Q: What does ML-r2SCAN meta-GGA give for ordered Mg0.75Cd0.25Te (space group P-43m, cubic)?
A: The electronic permittivity by r2SCAN is 5.49.